GaCa2SbO6 (No. 146) | ML-r²SCAN | G 70 GPa
Ba2AgSe2F (R-3m) | ML-r²SCAN | G 20.7 GPa